ML estimates

With ML-r2SCAN, we obtain for B7Ga (Imma, no. 74) a clamped-ion dielectric permittivity ε(∞) of 10.
Calculations on amorphous Nb75La12Bi10Se3 oxide with ML-r2SCAN with HSE06's shift (remark: a learned potential made the glass; this method failed a lab check) yield a predicted optical band gap E_g from the Tauc plot of 4.1 eV.
Calculations on AlBa3Ga2Sr4 (C2/m, no. 12) with ML-r2SCAN yield a plasma frequency of 1.5 eV.
With ML-HSE06 with spin–orbit coupling, we obtain for Mg0.125Zn0.875S0.5625Se0.4375/In0.8125Al0.1875As on In0.75Al0.25As(001) (remark: this method failed a lab check) a conduction-band edge of In0.8125Al0.1875As above that of Mg0.125Zn0.875S0.5625Se0.4375 of -0.5 eV.
With ML-r2SCAN, we obtain for Y4Ti5Ag5Pb10 (Pmmm) a plasma frequency of 2.1 eV.
With ML-r2SCAN+rVV10 with HSE06 band edges, we obtain for Cu3TaTe4(110) deposited on SiO2(100) (P41212) a valence-band edge of Cu3TaTe4 above that of SiO2 of 3.8 eV.
With ML-r2SCAN with HSE06 band edges, we obtain for Nb on Si's site in Zn2SnSiAs4 (I-4) (remark: further charges may be stable) a (+1/0) charge transition level above the VBM of 0.4 eV.
With ML-r2SCAN+rVV10, we obtain for CrK2S6 (P-31m, no. 162) a shear elastic modulus of 12 GPa.
With ML-r2SCAN+rVV10 with HSE06 band edges, we obtain for monolayer GaTe on Pb(100) (remark: this method failed a lab check) an n-type SBH of 0.5 eV.
Calculations on (NO2)8Sb7(PF6)F42 (Immm) with ML-optB86b-vdW yield an enthalpy of formation of -1.7 eV per atom.
With ML-r2SCAN, we obtain for P6ThV7 (P42/ncm, no. 138) a plasma frequency of 2.0 eV.
With ML-r2SCAN+rVV10, we obtain for Cs2S4Si (C2/m, no. 12) (at 300 K) a k_L (no isotope scattering) of 0.8 W/(m·K).
With ML-r2SCAN+rVV10, we obtain for the PtI4 bilayer (remark: this method failed a lab check) a separation energy per unit area of 0.27 J/m2.
Calculations on Al16AuIr7 (Fm-3m, no. 225) with ML-r2SCAN yield an electron-phonon resistivity at 300 K of 19 μΩ cm.
Calculations on MnO4Yb2 (P42/mbc, no. 135) with ML-r2SCAN+U yield a compression modulus of 142 GPa.
With an ML model of a learned potential, we obtain for amorphous Ge38Si28Se21Te13 a mass density (ρ) of 4.3 g cm⁻³.
With ML-r2SCAN, we obtain for Au21PdRh3Si3Th2 (P4/mmm, no. 123) a predicted energy band gap of 0.0 eV.
With ML-r2SCAN, we obtain for the (91-1) facet of Hf5MgN6 (C2/m, no. 12) a work function φ of 2.0 eV.
Calculations on CuNdS2 (P21/c, no. 14) with ML-r2SCAN+rVV10 yield a shear elastic modulus of 43 GPa.
With ML-r2SCAN, we obtain for Cs4AsS5 (C2/m) a static dielectric constant κ of 7.
With ML-r2SCAN+rVV10, we obtain for ZnC4H2O4·2H2O (P21/c, no. 14) a hole effective mass of 4 m0.
With ML-r2SCAN, we obtain for Ti6ZnCa (Pm-3) a compression modulus of 83 GPa.
With ML-r2SCAN, we obtain for LaOS2Sc (Pbcm, no. 57) a CBM effective mass of 1.0 m0.
Calculations on amorphous Ge80Al15Co5 oxynitride with 46% N with ML-r2SCAN (remark: a learned potential made the glass) yield a static relative permittivity of 10.
Calculations on the interface of Ge with In0.5Al0.5As0.0625P0.9375 (substrate: In0.125Al0.875As(001)) with ML-HSE06 with spin–orbit coupling (remark: this method failed a lab check) yield a valence-band edge of Ge above that of In0.5Al0.5As0.0625P0.9375 of 1.3 eV.
Calculations on interstitial S in ZnS (F-43m) with ML-HSE06 (remark: further charges may be stable) yield a (+1/0) charge transition level above the VBM of 0.6 eV.
Calculations on amorphous Ge0.4Se0.4Ga0.2 with ML-r2SCAN+rVV10 (remark: a learned potential made the glass) yield a mass density (ρ) of 5.0 g cm⁻³.
Calculations on Sr6SbP3 (P21/m) with ML-r2SCAN+rVV10 (remark: without LO-TO splitting) yield a top zone-centre optical mode of 266 cm^-1.
Calculations on the YBr3 bilayer with ML-r2SCAN+rVV10 (remark: this method failed a lab check) yield a separation energy per unit area of 0.16 J/m2.
With ML-r2SCAN+rVV10, we obtain for Fr2PCl5 (I4mm) a CBM effective mass of 1.2 m0.
With ML-r2SCAN, we obtain for BaNb2O6Ta2 (P-62m, no. 189) a shear elastic modulus of 102 GPa.
With an ML model of a learned potential, we obtain for amorphous Si54Al32Y14 oxynitride with 31% N a mass density (ρ) of 3.2 g cm⁻³.